Formula  Method  Remark  Valence band lineup (AgNbO<sub>3</sub> measured from K<sub>0.5</sub>Na<sub>0.5</sub>SbO<sub>3</sub>) [eV]
AgNbO<sub>3</sub>–Na<sub>0.5</sub>K<sub>0.5</sub>SbO<sub>3</sub> heterointerface, strained to SrTiO<sub>3</sub> (001)  an ML model of a dielectric-dependent hybrid with spin–orbit coupling  this method failed a lab check  1.46